Surrogate-model predictions

3C-SiC, B_C-Zr_C complex
functional: surrogate HSE06
remark: shallow levels aren't counted
0/-1 ionization level above the VBM: 1.97 eV

monoclinic HfO2, single Fe atom replacing Hf and a single F interstitial side by side
functional: ML-predicted HSE06
binding energy in the neutral charge state: 0.64 eV